Predictions of a model fitted to DFT for known or invented materials

| Crystal | Symmetry | System | Method | Formation energy [eV] |
|---|---|---|---|---|
| Tl2C2Te3 | C2/c, No. 15 | neutral point defect Va(Te), Te-rich chemical potentials | ML-r2SCAN+rVV10 | 1.2 |
| Mg3MoN3 | Cmcm, No. 63 | neutral point defect Va(N), N-rich chemical potentials | ML-r2SCAN | 2.5 |
| LiCoGa2Te4 | I-4, No. 82 | neutral point defect Va(Co), Co-rich chemical potentials | ML-r2SCAN+rVV10 | 0.7 |
| Be2B5C5 | P21/m | neutral B vacancy, B-rich | ML-r2SCAN | 3.1 |